{"compound": "amorphous Nb61Co30Y9 oxide", "method": "ML-r2SCAN+rVV10", "remark": "a learned potential made the glass", "Young's modulus [GPa]": 80}
{"compound": "hexagonal AuSn (10-10) contact to orthorhombic tantalum(V) nitride (001)", "method": "ML-r2SCAN+rVV10 with HSE06 band edges", "remark": "this method failed a lab check", "electron barrier [eV]": 0.36}
{"compound": "Al with W in solid solution (550 K)", "method": "ML-DFT (r2SCAN)", "free energy of segregation to grain boundaries [eV]": -0.36}
{"compound": "In2AsP (001)/PdSn4 interface", "method": "ML-DFT (r2SCAN)", "interface energy [J/m²]": 0.56}
{"compound": "BaLa on amorphous HfO2", "method": "ML-DFT (r2SCAN)", "remark": "a learned potential made the glass", "unrelaxed work of separation [J/m²]": 2.54}
{"compound": "zinc sulfide (110)/palladium monotelluride interface", "method": "ML-DFT (r2SCAN)", "interface energy [J/m²]": 0.86}
{"compound": "orthorhombic Ba2MnZrTe5 (barium manganese zirconium telluride)", "space_group": "No. 36", "method": "ML-r2SCAN+rVV10", "estimated band gap [eV]": 0.41}
{"compound": "Fm-3m LiCl(100) on R-3 Ba2BiSbO6(01-12)", "method": "ML-r2SCAN+rVV10 with HSE06 band edges", "valence offset (film less substrate) [eV]": -2.41}
{"compound": "Si-Sb-Se glass (15 at.% Sb and 11 at.% Se, balance Si)", "method": "ML-r2SCAN with HSE06's shift", "remark": "a learned potential made the glass; this method failed a lab check", "estimated Tauc gap [eV]": 0.98}
{"compound": "orthorhombic Sc3In6RhF18 (scandium indium rhodium fluoride)", "space_group": "No. 72", "method": "ML-DFT (r2SCAN)", "remark": "without LO-TO splitting", "highest zone-center phonon [cm⁻¹]": 560}
{"compound": "orthorhombic Mg3Co2O7 (magnesium cobalt oxide)", "space_group": "No. 36", "method": "ML-r2SCAN+rVV10", "bulk modulus [GPa]": 186}
{"compound": "tetragonal YMo2Si2 (yttrium molybdenum silicide)", "space_group": "No. 139", "system": "(301) slab", "method": "ML-DFT (r2SCAN)", "work function [eV]": 3.92}
{"compound": "K3V(PO4)2", "space_group": "P-3m1", "method": "ML-r2SCAN+U and PBEsol+U", "electronic permittivity": 3.14}
{"compound": "AlLaON glass (35.5 at.% Al, 6.8 at.% La, 46.2 at.% O and 11.5 at.% N)", "method": "ML-r2SCAN+rVV10", "remark": "a learned potential made the glass", "Young's modulus [GPa]": 140}
{"compound": "orthorhombic Ba2SrLa2N4 (barium strontium lanthanum nitride)", "space_group": "No. 33", "method": "ML-DFT (r2SCAN)", "formation energy [eV per atom]": -1.00}
{"compound": "C6H8Ag2O4", "space_group": "P-1", "method": "ML-r2SCAN+rVV10", "bulk modulus [GPa]": 27.6}
{"compound": "monoclinic KHC3O2", "space_group": "No. 8", "method": "ML-r2SCAN and r2SCAN+rVV10", "electronic permittivity": 2.69}
{"compound": "triclinic P7RuSbSi2W2", "space_group": "No. 2", "method": "ML-DFT (r2SCAN)", "hole mass [m_e]": 0.73}
{"compound": "cubic Na4Y14PtS3 (sodium yttrium platinum sulfide)", "space_group": "No. 223", "system": "(211) slab", "method": "ML-DFT (PBEsol)", "work function [eV]": 2.95}
{"compound": "indium arsenide (001)/VRh interface", "method": "ML-DFT (r2SCAN)", "interface energy [J/m²]": 0.52}
{"compound": "AlSiLaON glass (15.2 at.% Al, 13.2 at.% Si, 12.8 at.% La, 40 at.% O and 18.8 at.% N)", "method": "ML-r2SCAN+rVV10", "remark": "a learned potential made the glass", "formation energy [eV/atom]": -2.69}
{"compound": "hexagonal Al5C3N", "space_group": "No. 194", "system": "Mg-for-Al substitution, Δμ at the growth limit of lowest defect ΔH_f", "method": "ML-r2SCAN with HSE06 band edges", "remark": "further charges may be stable", "formation energy with Fermi level in mid gap [eV]": 0.36}
{"compound": "monolayer SnO on Pt(100)", "method": "ML-r2SCAN+rVV10", "unrelaxed work of separation [J/m²]": 2.82}
{"compound": "tetragonal Cl2LaO2U(110)", "space_group": "No. 99", "method": "ML-DFT (r2SCAN)", "surface energy [J/m²]": 0.70}
{"compound": "scandium trialuminide (111)–Hf-terminated orthorhombic perovskite-structured strontium hafnate (101) interface", "method": "ML-r2SCAN+rVV10", "remark": "this method failed a lab check", "work of separation [J/m²]": 1.35}
{"compound": "zircon-type samarium chromate(V)", "method": "ML-DFT (r2SCAN)", "bulk modulus [GPa]": 132}
{"compound": "Mo5Si3 on InAlAs2(001)", "method": "ML-DFT (r2SCAN)", "interface energy [J/m²]": 1.53}
{"compound": "orthorhombic Y3Ga2Si3 (yttrium gallium silicide)", "space_group": "No. 63", "method": "ML-DFT (r2SCAN)", "bulk modulus [GPa]": 86}
{"compound": "monoclinic gallium(III) sulfide", "space_group": "No. 9", "method": "ML-r2SCAN+rVV10", "hole mass [m_e]": 1.34}
{"compound": "rhombohedral HfSn15S32 (hafnium tin sulfide)", "space_group": "No. 166", "system": "(01-12) slab", "method": "ML-DFT (r2SCAN)", "ionization energy [eV]": 6.19}
{"compound": "rhombohedral zinc cyanamide", "space_group": "No. 166", "method": "ML-DFT (r2SCAN)", "remark": "without LO-TO splitting", "highest zone-center phonon [cm⁻¹]": 2030}
{"compound": "hexagonal intermetallic Au2Al2Sn", "space_group": "No. 194", "method": "ML-DFT (r2SCAN)", "bulk modulus [GPa]": 103}